Surrogate-model predictions

crystal & space group & system & method & remark & result \\
\hline
wurtzite GaN & - & Br_N-In_Ga pair & ML-HSE06 & - & defect-pair binding energy for Br_N(0) + In_Ga(0) → Br_N–In_Ga(0) 0.14 eV \\
C & Fd-3m & interstitially diffusing Se in the +2 charge state, diamond-cubic & surrogate r2SCAN & - & activation energy for migration 5 eV \\
bixbyite In2O3 & - & Ge on the In sublattice and the Se_O substitutional defect on neighbouring sites & surrogate HSE06 & - & binding energy associated with Ge_In(+1) + Se_O(0) → Ge_In–Se_O(+1) 0.41 eV \\
HfZrO4 & Pc & Ta occupying one Hf site adjacent to W on the Hf sublattice, an ordered alloy & ML-HSE06 & - & fixed-charge binding energy (q = -4) 0.21 eV \\
Ir & Fm-3m & vacancy-mediated Sr diffusion, fcc, on Ir's site, paired with a vacancy of Ir & ML-estimated r2SCAN & - & energy barrier for diffusion (excluding formation) 2.72 eV \\
monoclinic ZrO2 & - & Al substituting for Zr in the first coordination shell of a single Ni interstitial & estimated HSE06 & shallow levels aren't counted & energy of the 0/-1 transition below the conduction band bottom 1.69 eV \\
rutile SnO2 & P42/mnm & complex of a Mo_Sn substitution and interstitial Mn & ML-predicted HSE06 & shallow levels aren't counted & location of ε(+3/+2) above the valence band edge 1.62 eV \\
ferroelectric orthorhombic HfO2 & - & Fe substituting for Hf next to Lu at a Hf site & estimated HSE06 & - & pair binding energy at total charge -2 -0.09 eV \\
zinc-blende InP & - & K on the In site next to O substituting for P & ML-HSE06 & - & equilibrium binding energy at mid-gap 1.92 eV \\
HfSiO4 & I41/amd & La_Hf-Be_i complex & ML-estimated HSE06 & - & binding energy (attraction positive) for La_Hf(-1) + Be_i(+2) → La_Hf–Be_i(+1) 1.04 eV \\
α-Al2O3 & - & substitutional germanium on the aluminum sublattice paired with an extra, interstitial iron atom & ML-predicted HSE06 & shallow levels aren't counted & +2/+1 transition level relative to the CBM (downward) 3.86 eV \\
4H-SiC & - & gallium substituting for carbon paired with titanium at a carbon site & surrogate HSE06 & - & binding energy (positive if they attract) (Ga_C(+1) + Ti_C(+1) → Ga_C–Ti_C(+2)) 0.86 eV \\
diamond cubic Si & Fd-3m & Cr_i defect in the first coordination shell of an interstitial C atom & estimated HSE06 & - & binding energy with pair and constituents neutral 2.21 eV \\
ZrSiO4 & I41/amd & interstitial Br with charge -1, zircon-type & ML-estimated HSE06 & - & energy barrier for diffusion (excluding formation) 0.14 eV \\
crystalline InGaZnO4, with Ga and Zn ordered in rows & - & Al substituting for Ga next to a Ti atom occupying an In site & ML-estimated HSE06 & - & binding energy of the pair in charge state +1 0.01 eV \\
CuAu-I ordered InGaAs2 & P-4m2 & N atom occupying an As site beside C on the As site, an ordered alloy & surrogate HSE06 & - & binding energy of the neutral pair -0.19 eV \\
wurtzite ZnO & - & first-neighbour pair formed by C on the O sublattice and C on the O sublattice & ML-HSE06 & shallow levels aren't counted & thermodynamic charge transition level (0/-1) from the valence band 2.46 eV \\
rock-salt TiN & - & Pt_N-V_N pair & ML-predicted r2SCAN & - & migration barrier 3.62 eV \\
hexagonal BN & - & Ti occupying one B site with Y on the B sublattice as its nearest neighbour & ML-HSE06 & - & E_B (neutral) 0.74 eV \\
AlAs & - & -1 state of Nb on the Al site paired with a Al vacancy, zinc-blende & surrogate HSE06 & - & migration energy 2.06 eV \\
zinc-blende BAs & - & Lu_B-V_B pair & ML-HSE06 & - & binding energy (positive if they attract) (Lu_B(0) + v_B(-3) → Lu_B–v_B(-3)) 0.86 eV \\
monoclinic Ga2O3 & - & Se on the O sublattice next to substitutional Ge on the Ga site & estimated HSE06 & - & binding energy (positive if they attract) (Ge_Ga(+1) + Se_O(+4) → Ge_Ga–Se_O(+5)) -1.54 eV \\
w-AlN & - & I on the N sublattice with the Be_i defect as its nearest neighbour & ML-predicted HSE06 & - & binding energy (positive if they attract) (I_N(+1) + Be_i(0) → I_N–Be_i(+1)) 0.76 eV \\
α-quartz SiO2 & - & As_Si substitution next to a Ga atom occupying an O site & ML-estimated HSE06 & shallow levels aren't counted & transition level above valence band (+3/+2) 0.85 eV \\